YGeAu$_{2}$Al$_{4}$ (Amm2) by ML-DFT-r2SCAN -> G 51 GPa
lanthanum chromium oxide (La$_{6}$CrO$_{12}$) (R$\bar{3}$) by ML-DFT-r2SCAN -> G 46.4 GPa